# Output of a DFT surrogate for real and hypothetical materials

Q: What does ML-r2SCAN+rVV10 give for Cu2ZnSnS4(100) [I-4] covered by SrZnO2(100) [Pnma] (remark: this method failed a lab check)?
A: The work of separation is 0.79 J/m².

Q: What does ML-r2SCAN+rVV10 give for AgInSe2(101) [I-42d] covered by GdGaO3(110) [Pnma] (remark: this method failed a lab check)?
A: The work of separation is 0.89 J/m².

Q: What does ML-r2SCAN+rVV10 give for KBr(110) [Fm-3m] covered by Ti2AlN(0001) [P63/mmc], lattice match 2 (remark: this method failed a lab check)?
A: The work of separation is 0.63 J/m².

Q: What does ML-r2SCAN+rVV10 give for NbB2(10-11) [P6/mmm] covered by TiN(100) [Fm-3m], lattice match 2 (remark: this method failed a lab check)?
A: The work of separation is 1.81 J/m².

Q: What does ML-r2SCAN+rVV10 give for Fm-3m Pt(111) on P21/m HfSe3(001) (remark: this method failed a lab check)?
A: The work of separation is 1.23 J/m².

Task: estimate the ML-r2SCAN+rVV10 result for I4/mmm Nd2O2Te(103) on Fd-3m Si(110) (remark: this method failed a lab check).
Answer: work of separation 1.27 J/m²

Q: What does ML-r2SCAN+rVV10 give for P-3m1 HfTe2(0001) on I4/mcm Hf2Ge(112) (remark: this method failed a lab check)?
A: The work of separation is 1.23 J/m².

Task: estimate the ML-r2SCAN+rVV10 result for SrO(100) [Fm-3m] covered by MgCl2(0001) [P-3m1], lattice match 2 (remark: this method failed a lab check).
Answer: work of separation 0.23 J/m²

Task: estimate the ML-r2SCAN+rVV10 result for Pnma Bi2S3(100) on I-42d AgGaS2(101) (remark: this method failed a lab check).
Answer: work of separation 0.42 J/m²

Q: What does ML-r2SCAN+rVV10 give for Fm-3m TiC(100) on Pna21 MgGeN2(010) (remark: this method failed a lab check)?
A: The work of separation is 1.63 J/m².

Task: estimate the ML-r2SCAN+rVV10 result for AuSn(10-11) [P63/mmc] covered by TaB2(10-11) [P6/mmm] (remark: this method failed a lab check).
Answer: work of separation 1.90 J/m²

Task: estimate the ML-r2SCAN+rVV10 result for Pmmn Ag3Sn(001) on R-3m Ca2AsI(10-14) (remark: this method failed a lab check).
Answer: work of separation 0.80 J/m²